Surrogate-model predictions for possibly hypothetical materials (not calculations):

[ML-r²SCAN] TaNi2Pd12Rh3 (R-3m): N(E_F) including spin-orbit coupling = 0.9 per eV per atom
[ML-r²SCAN+rVV10] orthorhombic Ge₃Te₃PtS₃ (No. 74): N(E_F) including spin-orbit coupling = 0.21 per eV per atom